These calculated values have been blurred a little, so none is exact

With approximate HSE06, we obtain for Be on Si's site in 3C-SiC [F-43m] a transition level above valence band (0/-1) of 0.44 eV.
With approximate HSE06, we obtain for a pair made of carbon at the nitrogen position and yttrium at the aluminum position in wurtzite AlN [P63mc] a binding energy (positive if they attract) (between neutral defects) of 0.28 eV.
Calculations on a pair made of arsenic at the nitrogen position and a nitrogen vacancy in wurtzite GaN [P63mc] with approximate HSE06 yield a binding energy (positive if they attract) (between neutral defects) of 1.21 eV.
With approximate HSE06, we obtain for Si on Sb's site next to a vacancy of Ga in zinc-blende GaSb [F-43m] (remark: Si_Sb–v_Ga can rearrange into a lower defect) a binding energy (positive if they attract) (Fermi level at the valence band's top) of -0.03 eV.
Calculations on a pair made of a substitutional platinum impurity and a sodium interstitial in diamond cubic Si [Fd-3m] with approximate HSE06 yield a binding energy (positive if they attract) (between neutral defects) of 1.2 eV.
With approximate HSE06, we obtain for a pair made of oxygen at the arsenic position and an arsenic vacancy in zinc-blende GaAs (remark: O_As–v_As(-2) can rearrange into a lower defect; the host may rearrange around O_As–v_As(-2); O_As–v_As can rearrange into a lower defect; the host may rearrange around O_As(-1); v_As can rearrange into a lower defect) a binding energy (positive if they attract) (O_As(-1) + v_As(-1) → O_As–v_As(-2)) of 1.09 eV.
With approximate r2SCAN, we obtain for V(Se)-mediated Cl(Se) diffusion in bulk 2H-WSe2 (singly positive) a migration barrier (within the (0 0 1) plane) of 3.16 eV.
Calculations on Al(i) migration in bixbyite Y2O3 (triply positive) with approximate HSE06 yield a migration barrier (in all three dimensions) of 2.32 eV.
Calculations on a pair made of carbon at the silicon position and germanium at the silicon position in β-Si3N4 with approximate HSE06 (remark: the host may rearrange around C_Si–Ge_Si(-4); some electrons of C_Si–Ge_Si(-4) may be the host's own; C_Si–Ge_Si(-4) may not be converged) yield a transition level below conduction band (-2/-4) of 0.59 eV.
With approximate HSE06, we obtain for a pair made of nitrogen at the oxygen position and nitrogen at the oxygen position in beta-Ga2O3 [C2/m] a binding energy (positive if they attract) (N_O(-1) + N_O(-1) → N_O–N_O(-2)) of -0.1 eV.
Calculations on a pair made of nitrogen at the oxygen position and sodium at the zinc position in B4 ZnO with approximate HSE06 (remark: a level of Na_Zn may be missing) yield a binding energy (positive if they attract) (between neutral defects) of 1.2 eV.
Calculations on Ru(i) migration in zinc-blende InP (singly positive, unpaired electrons: 3) with approximate r2SCAN (remark: The search reached its limit of time before it had tried every likely hop, so a lower path is likelier than usual) yield a migration barrier (in all three dimensions) of 0.78 eV.
Calculations on a pair made of carbon at the oxygen position and an oxygen vacancy in HfO2 [Pca21] with approximate HSE06 yield a transition level above valence band (-2/-4) of 5.47 eV.
Calculations on a pair made of germanium at the zirconium position and scandium at the zirconium position in baddeleyite (ZrO2) with approximate HSE06 yield a transition level above valence band (0/-1) of 1.06 eV.
Calculations on a pair made of gallium at the aluminum position and an oxygen vacancy in alpha-Al2O3 [R-3c] with approximate HSE06 yield a binding energy (positive if they attract) (Ga_Al(0) + v_O(0) → Ga_Al–v_O(0)) of 1.33 eV.
With approximate r2SCAN, we obtain for Sb(i) migration in garnet Y3Al5O12 (net charge +5) (remark: In r2SCAN a form with the displaced host atom further from the guest, or the host further rearranged, lies up to 0.6 eV below the lowest compact form) a migration barrier (in all three dimensions) of 2.56 eV.
Calculations on a pair made of a substitutional boron impurity and a substitutional nitrogen impurity in C [Fd-3m] with approximate HSE06 yield a binding energy (positive if they attract) (B_C(-1) + N_C(+1) → B_C–N_C(0)) of 2.4 eV.
With approximate r2SCAN, we obtain for O(i) migration in fluorite-type NiSi2 a migration barrier (in all three dimensions) of 1.1 eV.
Calculations on Sn(i) migration in orthorhombic YF3 (net charge 0) with approximate HSE06 yield a migration barrier (along [0 1 0]) of 0.91 eV.
Calculations on a vacancy of Mg next to interstitial H in MgO [Fm-3m] with approximate HSE06 yield a transition level above valence band (0/-1) of 0.29 eV.
With approximate r2SCAN, we obtain for Fe(i) migration in orthorhombic Si2N2O (doubly positive, unpaired electrons: 4) a migration barrier (along [0 0 1]) of 0.27 eV.
With approximate HSE06, we obtain for a pair made of fluorine at the oxygen position and niobium at the titanium position in tetragonal SrTiO3 (remark: sensitive to the host's soft mode; the perfect host can distort, which the reference lacks) a binding energy (positive if they attract) (Fermi level at the host's own trapped hole's level) of -0.55 eV.
Calculations on V(Al)-mediated Ge(Al) diffusion in fcc Al with approximate r2SCAN yield a migration barrier (in all three dimensions) of 0.84 eV.
Calculations on Sn on Si's site next to Zr on Si's site in α-quartz SiO2 [P3221] with approximate HSE06 yield a transition level above valence band (+1/0) of 0.33 eV.